Estimated by a model fitted to DFT

{"compound": "monoclinic Ga2O3", "system": "interstitial O atom and one Be atom in place of a host Ga atom side by side", "method": "ML-HSE06", "binding energy (positive if they attract) (Be_Ga(+1) + O_i(+1) → Be_Ga–O_i(+2)) [eV]": 1.12}
{"compound": "wurtzite AlN", "system": "substitutional Fe on the Al site paired with B at a site normally held by Al at nearest-neighbour distance", "method": "surrogate HSE06", "remark": "shallow levels aren't counted", "transition level above valence band (0/-1) [eV]": 3.3}
{"compound": "alpha-quartz GeO2", "system": "Sn atom occupying a Ge site next to interstitial H", "method": "ML-predicted HSE06", "binding energy (positive if they attract) (between neutral defects) [eV]": 0.33}
{"compound": "Al2O3", "system": "diffusing P interstitials with charge +1, θ-phase", "method": "ML-HSE06", "migration barrier [eV]": 0.71}
{"compound": "C-type Sc2O3", "system": "B on Sc's site next to Ge on Sc's site", "method": "ML-predicted HSE06", "complex binding energy, B_Sc(+2) + Ge_Sc(+1) → B_Sc–Ge_Sc(+3) [eV]": 0.28}
{"compound": "ZnS", "space_group": "F-43m", "system": "interstitially diffusing As with charge +3, zinc-blende", "method": "ML-predicted r2SCAN", "migration barrier [eV]": 1.17}
{"compound": "cubic Y2O3", "system": "P atom occupying an O site next to a Na atom at an interstitial site", "method": "ML-predicted HSE06", "pair binding energy for a Fermi level at the conduction band's bottom [eV]": 0.25}
{"compound": "monoclinic HfO2", "space_group": "P21/c", "system": "Ba on the Hf sublattice in the first coordination shell of a single C interstitial", "method": "ML-estimated HSE06", "remark": "shallow levels aren't counted", "position of the +4/+2 level above the VBM [eV]": 0.49}
{"compound": "HfZrO4", "space_group": "Pc", "system": "C interstitial in the first coordination shell of In on the Zr sublattice, an ordered alloy", "method": "ML-predicted HSE06", "pair binding energy at total charge 0 [eV]": 0.49}
{"compound": "β-Si3N4", "space_group": "P63/m", "system": "Zn_Si-O_i pair", "method": "ML-predicted HSE06", "remark": "shallow levels aren't counted", "ε(+1/0) above the valence band maximum [eV]": 0.15}
{"compound": "bixbyite In2O3", "system": "Ru_i^0", "method": "ML-estimated r2SCAN", "migration energy [eV]": 1.51}
{"compound": "2H-MoS2", "space_group": "P63/mmc", "system": "extra, interstitial H atom beside substitutional In on the Mo sublattice", "method": "ML-predicted HSE06", "binding energy (positive if they attract) (Fermi level at the valence band's top) [eV]": 0.71}
{"compound": "rock-salt MgO", "system": "Ge on Mg's site next to interstitial Cr", "method": "ML-estimated HSE06", "Fermi-level-dependent binding energy at mid-gap [eV]": -0.5}
{"compound": "Si", "system": "interstitial Zr atom carrying total charge +1, diamond-cubic", "method": "ML-predicted r2SCAN", "migration barrier [eV]": 2.25}
{"compound": "GaP", "space_group": "F-43m", "system": "interstitial Pd with charge +2, zinc-blende", "method": "estimated HSE06", "kinetic barrier to long-range diffusion [eV]": 0.86}
{"compound": "HfSiO4", "space_group": "I41/amd", "system": "substitutional Hf on the O sublattice next to Sb replacing a Si atom", "method": "ML-estimated HSE06", "energy lowering upon pairing, Hf_O(-2) + Sb_Si(-1) → Hf_O–Sb_Si(-3) [eV]": 1.51}
{"compound": "zinc-blende SiGe", "system": "Ni_i interstitial next to an extra, interstitial oxygen atom, an ordered alloy", "method": "surrogate HSE06", "binding energy (positive if they attract) (Ni_i(0) + O_i(0) → Ni_i–O_i(0)) [eV]": 0.37}
{"compound": "hexagonal La2O3", "system": "Be(i) with charge 0", "method": "estimated HSE06", "hopping barrier for long-range diffusion [eV]": 1.08}
{"compound": "zircon, ZrSiO4", "system": "1NN complex of a single Ge atom replacing Si with Ga at a site normally held by O", "method": "estimated HSE06", "remark": "shallow levels aren't counted", "ε(-2/-3) above the valence band maximum [eV]": 6.24}
{"compound": "orthorhombic Si2N2O", "system": "O_Si substitution paired with Zr at a Si site", "method": "ML-HSE06", "remark": "shallow levels aren't counted", "transition level above valence band (+1/0) [eV]": 1.59}
{"compound": "LiTaO3", "space_group": "R3c", "system": "migration of interstitial sodium, rhombohedral, charge +1", "method": "ML-predicted r2SCAN", "migration enthalpy [eV]": 1.75}
{"compound": "4H-SiC", "system": "Ge at a Si site beside Cd substituting for Si", "method": "ML-estimated HSE06", "pair binding energy at total charge -2 [eV]": -0.11}
{"compound": "cubic BN", "system": "N vacancy adjacent to Zr occupying one B site", "method": "ML-estimated HSE06", "remark": "shallow levels aren't counted", "transition level above valence band (0/-1) [eV]": 4.47}
{"compound": "fluorite CaF2", "system": "Sb(i) with charge -1", "method": "estimated HSE06", "rate-limiting migration barrier [eV]": 0.7}